Estimates, from a fitted model

Rb2PdCl3.96H0.04 is characterized by a room-temperature ML-estimated band gap E_g of 1.9 eV. In addition, the ML-estimated energy gap of Sr4Mn3S10 is 0.73 eV.